Estimates, from a fitted model

For each compound: ML-estimated electron affinity [eV]; ML-estimated atomic volume Ω [Å³]; ML-estimated band gap [electron volts]; ML-estimated characteristic Debye temperature [K]
In₀.₇Co₀.₃NO₃, 3.74 13.0 3.01 290
Ag1 Ba3 Cl1 H6 N4, 1.45 15.8 2.85 230
Cr1 Na2 Se4 Sn1 (P3₁), 3.76 23 1.09 220
Ge1 Na1 Sb1, 3.25 28 0.57 230
C2 Sn1 Zn1, 3.86 15.3 1.75 360
SnH₅CN₂Cl₃, 3.41 15.4 3.42 200
As1 Cs1 K2, 0.90 37 0.90 160
Al2 O2 Te2 Zn1, 3.32 21 2.67 260
Ag2 Ge1 Se4 Sr1, 4.32 25 1.38 180